Within ML-r²SCAN, WNi13Pd2Zn4 (space group P6_3mc) is found to have a shear elastic modulus of 80 GPa.

Ba4Ta6MnGa3Si2 (space group P63mc) was studied in ML-GGA-PBEsol, where its shear elastic modulus equals 28.3 GPa.

antiperovskite trisodium oxybromide was studied in ML-r²SCAN, where its effective mass (holes) equals 5.0 m_0.

Within ML-r²SCAN, Ta3SiB2(10-12) (space group P6_3/mmc) is found to have a surface energy per unit area of 2.80 J/m^2.

Interstitial Sr in SrMgGe (space group Pnma) (in the growth that favours it most) was studied in ML-r2SCAN with HSE06 band edges (remark: further charges may be stable), where its midgap formation energy equals 4.26 eV.

the Si0.4375Ge0.5625–Al0.75Ga0.25As0.5P0.5 heterointerface grown on Si(001) was studied in ML-HSE06 with spin–orbit coupling (remark: this method failed a lab check), where its CBM of Al0.75Ga0.25As0.5P0.5 relative to Si0.4375Ge0.5625 equals -0.04 eV.

Within ML-r2SCAN+rVV10 with HSE06 band edges, single-layer α-In2Se3 (tetrahedral In down)/NiAl (110) (remark: this method failed a lab check) is found to have a φBn of 0.56 eV.

Within ML-r2SCAN+U and HSE06, Ba2InYO6 (space group P2_1/c) is found to have a static dielectric constant of 22.4.

La3MgS4(01-18) (space group R-3m) was studied in ML-r²SCAN, where its WF equals 2.19 eV.

Cu2GeSe2S (space group Cc) was studied in ML-r2SCAN+rVV10, where its bulk modulus B equals 75 GPa.

Cd2ZnSe3 (space group Imm2) was studied in ML-r²SCAN (remark: without LO-TO splitting), where its top zone-centre optical mode equals 210 cm⁻¹.

Within ML-r2SCAN+D4, the (001) surface of ZrBi (space group P4/nmm) is found to have a WF of 4.47 eV.

InAsSb glass (atomic ratio In:As:Sb = 21:56:23) was studied in ML-r2SCAN+rVV10 (remark: a learned potential made the glass), where its formation energy per atom (E_form) equals -0.07 eV atom⁻¹.

Within ML-HSE06, Ni2MoSe3 (space group P2_1/c) is found to have an estimated energy gap of 0.00 eV.

the GaN (10-10) (P6_3mc)/Ba3GeO (010) (Pnma) heterojunction was studied in ML-r2SCAN+rVV10 with HSE06 band edges, where its VBM of GaN relative to Ba3GeO equals -2.39 eV.

La3Zn8Ge (space group R3m) was studied in ML-r²SCAN, where its formation energy per atom equals -0.32 eV atom⁻¹.

Within ML-r2SCAN with hybrid band edges, GaAs covered by a-Pr0.7Hf0.3O1.2N0.3 (remark: a learned potential made the glass; this method failed a lab check; 4f levels left out) is found to have a CBM of Pr0.7Hf0.3O1.2N0.3 relative to GaAs of 1.58 eV.

Ca4MgCo4Cu2AgRu2 (space group R3) was studied in ML-r²SCAN, where its plasma frequency equals 2.51 eV.

Rh(001) on CaTiO3(001) (orthorhombic perovskite structure) was studied in ML-r2SCAN+rVV10 (remark: this method failed a lab check), where its W_sep equals 1.52 J/m^2.

Within ML-r²SCAN, Fr2AgF6 (space group I4/mmm) is found to have an effective mass (holes) of 15.6 m_0.

Within ML-r2SCAN+rVV10, RbYZrS4(110) (space group Imma) is found to have a surface energy per unit area of 0.52 J/m^2.

Within ML-r2SCAN+rVV10, bilayer GaSiTe3 (remark: this method failed a lab check) is found to have a work of separation W_sep of 0.271 J/m^2.

Within ML-r2SCAN+rVV10, bilayer SrTeO3 (remark: this method failed a lab check) is found to have a work of separation W_sep of 0.360 J/m^2.

Within ML-r2SCAN+rVV10, the KCl (001)/Mo (110) interface (remark: this method failed a lab check) is found to have a W_sep of 0.43 J/m^2.

GeNb9O9Br20F (space group Cm) was studied in ML-r²SCAN, where its formation energy per atom equals -1.70 eV atom⁻¹.

the SnO2-ended BaSnO3 (001)/Nb (110) interface was studied in ML-r2SCAN+rVV10 with HSE06 band edges, where its φBn equals -0.67 eV.

Within ML-r²SCAN, the (104) surface of Ba3LaGe4 (space group P4/mmm) is found to have a surface energy per unit area of 0.53 J/m^2.

V_Dy in spinel Dy2CdS4 (in the growth environment that most promotes this defect) was studied in ML-r2SCAN with HSE06 band edges (remark: further charges may be stable), where its midgap formation energy equals 3.11 eV.

Within ML-r2SCAN+rVV10, GaAsO3Se (space group P1) is found to have a formation energy per atom of -1.31 eV atom⁻¹.

Within ML-HSEsol, stannum indium sulfide (In4SnS8) (space group R3m) (remark: without LO-TO splitting) is found to have a top zone-centre optical mode of 362 cm⁻¹.

BaAu2Cd5(103) (space group Immm) was studied in ML-r²SCAN, where its WF equals 3.51 eV.

SrLa4Mg7VRh4 (space group P63/mmc) was studied in ML-r²SCAN, where its formation energy per atom equals -0.37 eV atom⁻¹.